Estimated by a model fitted to DFT

Calculations on the AgMg(110)/B-terminated CuAl2-type Mo2B(001) interface with ML-r²SCAN+rVV10 (remark: this method has passed no lab check, and failed one on pairs that react) yield a work of separation of 2.67 J/m².